Calculated results with some random noise added

monoclinic HfO2, substitutional sulfur on the oxygen sublattice next to a hafnium vacancy
functional: approximate HSE06
remark: S_O–v_Hf can rearrange into a lower defect; v_Hf(-4) may not be converged
fixed-charge binding energy (q = -4): 1.8 eV